Approximate values: calculated results with some random noise added.

What does approximate HSE06 (VASP, on a learned potential's structure, coarse mesh) give for the E_seg per defect of Σ7(123) Mo GB (form 2) + C_i (site 1) + C_Mo (tight site)? about -2.43 eV.
Using approximate DFT-r2SCAN, we find that the E_seg per defect for W Σ9(114) GB + V_W (loose site) is about -3.28 eV.
Based on approximate HSE06 (Ansatz, on a learned potential's structure, coarse mesh), the E_seg per defect for a Σ13(510) boundary in molybdenum decorated with carbon at interstitial void 1 is estimated at about -2.84 eV.
Our approximate r2SCAN (VASP, on a learned potential's structure, cutoff ev: 450, mesh ang: 24) estimate of the E_seg per defect for the Ir Σ5(310) GB with interstitial S (site 1) and N substituting for Ir at the large-volume site in the 2× supercell is -1.80 eV.
With exchange and correlation described by approximate DFT-r2SCAN, the E_seg per defect for the Rh Σ11(113) GB with B and H co-segregated to interstitial sites 1 and 2 respectively is -0.45 eV.
The E_seg per defect for the C-decorated (10-12) grain boundary of Ru (interstitial site no. 1), according to approximate DFT-r2SCAN, is about -0.6 eV.
